(12-32)-oriented rhombohedral iron gallium nitride Fe$_{6}$GaN surface (R-3) by ML-r2SCAN => r²SCAN adsorption energy of O -0.90 eV
tetragonal Ti$_{5}$Ir$_{4}$Cu intermetallic (P4/mmm), (110) surface plane by ML-RPBE => CO adsorption energy (RPBE) -1.93 eV
SrInAlTe4 (P4/nbm), (001) surface by ML-RPBE => RPBE adsorption energy of Cl -0.13 eV
(001)-oriented orthorhombic strontium rhodium oxide SrRh$_{2}$O$_{4}$ surface (Cmcm) by ML-RPBE => RPBE adsorption energy of H -0.80 eV
(11-20)-oriented rhombohedral ruthenium nickel gallium silicide Ru$_{2}$Ni$_{4}$GaSi surface (R-3m) by ML-r2SCAN => r²SCAN adsorption energy of O -0.33 eV
tetragonal LaY$_{2}$Ru$_{2}$ intermetallic (P4/mbm), (221) surface plane by an ML model of the study of adsorption in HSE06 (starting from r2SCAN's structures) => CO adsorption energy (HSE06) -2.78 eV
tetragonal RbNa$_{8}$Y$_{4}$ intermetallic (I4/mmm), (100) surface plane by ML-RPBE => RPBE adsorption energy of H -0.48 eV
(010)-oriented monoclinic hafnium titanium carbide Hf$_{2}$TiC$_{2}$ surface (C2/m) by ML-RPBE => RPBE adsorption energy of C -0.10 eV
cubic Zn$_{2}$TiGa intermetallic (Fm-3m), (311) surface plane by ML-RPBE => CO adsorption energy (RPBE) -1.59 eV
(10-10)-oriented hexagonal Ta$_{3}$CN$_{2}$ surface (P-62m) by ML-r2SCAN => r²SCAN adsorption energy of OH -2.39 eV
trigonal InNi$_{3}$Al$_{2}$ intermetallic (P-3m1), (0001) surface plane by an ML model of the study of adsorption in HSE06+D4 (starting from r2SCAN's structures) => E$_{ads}$(N) from HSE06+D4 0.57 eV
Sr4NiRu3O12 (Im-3m), (111) surface by ML-BEEF-vdW, on RPBE's structures => adsorption energy ΔE_O calculated with the BEEF-vdW functional 1.27 eV
Ti8MnN4 (Cmcm), (041) surface by ML-RPBE => RPBE adsorption energy of O -3.06 eV
orthorhombic Ba$_{2}$MgAu$_{3}$ intermetallic (Fmmm), (001) surface plane by ML-r2SCAN => r²SCAN adsorption energy of H$_{2}$O -0.79 eV
Zr12TiMn7B16Rh4 (P3m1), (0001) surface by ML-r2SCAN => r²SCAN adsorption energy of OOH 2.30 eV
(102)-oriented orthorhombic Cu$_{3}$Sb$_{4}$Ir$_{2}$Pt$_{3}$ surface (Pmma) by ML-RPBE => RPBE adsorption energy of C 2.83 eV
(001)-oriented tetragonal calcium hafnium oxide Ca$_{4}$Hf$_{3}$O$_{10}$ surface (I4/mmm) by an ML model of the study of adsorption in HSE06 (starting from r2SCAN's structures) => energy of fluorine adsorption with the Heyd–Scuseria–Ernzerhof (HSE06) functional 0.99 eV
(10-17)-oriented rhombohedral Pb$_{3}$PTe$_{4}$ surface (R3m) by ML-RPBE => CO adsorption energy (RPBE) -0.17 eV
Hf2AlAs3 (Amm2), (001) surface by ML-r2SCAN => r²SCAN adsorption energy of F -1.56 eV
InSnTaS6 (P312), (10-11) surface by ML-RPBE => RPBE adsorption energy of O 1.43 eV
(11-20)-oriented hexagonal cobalt copper tin germanide Co$_{2}$CuSnGe surface (P-6m2) by ML-r2SCAN => r²SCAN adsorption energy of NH$_{2}$ -0.47 eV
(110)-oriented cubic lanthanum selenide La$_{7}$Se$_{8}$ surface (Fm-3m) by ML-RPBE => RPBE adsorption energy of H -0.26 eV
monoclinic Co$_{2}$Al$_{5}$ intermetallic (C2/c), (20-1) surface plane by an ML model of the study of adsorption in HSE06 (starting from r2SCAN's structures) => CO adsorption energy (HSE06) -1.92 eV
(11-1)-oriented monoclinic calcium nickel antimonide Ca$_{2}$Ni$_{2}$Sb surface (C2/c) by ML-r2SCAN => r²SCAN adsorption energy of F -2.66 eV